Surrogate-model predictions

At the estimated HSE level, Sb on Si's site next to interstitial H in 4H-SiC (P63mc) shows a pairing energy for Fermi level at the valence band maximum (energy released on pairing) of -0.39 eV.
According to ML-HSE, a substitutional rhenium impurity at the boron site paired with an interstitial chromium atom in cubic boron nitride has a pairing energy for Re(B) (q = +2) + Cr(i) (q = +2) -> (Re(B)–Cr(i)) (q = +4) (energy released on pairing) of -2.1 eV.
At the ML-HSE level, a substitutional chlorine impurity at the oxygen site paired with an interstitial copper atom in α-aluminum(III) oxide (remark: shallow levels aren't counted) shows a charge-state transition level (+2/+3) under the CBM of 5.82 eV.
According to estimated HSE, a substitutional niobium impurity at the hafnium site paired with an interstitial lithium atom in monoclinic hafnium(IV) oxide (P2_1/c) has a pairing energy for Nb(Hf) (q = +1) + Li(i) (q = +1) -> (Nb(Hf)–Li(i)) (q = +2) (energy released on pairing) of -0.09 eV.
At the ML-predicted r²SCAN level, diffusion of interstitial chromium in elemental silicon (net charge 0) shows a migration barrier of 0.98 eV.
At the estimated HSE level, a substitutional calcium impurity at the gallium site paired with a substitutional titanium impurity at the gallium site in gallium mononitride shows a pairing energy for neutral pair from neutral constituents (energy released on pairing) of 3.1 eV.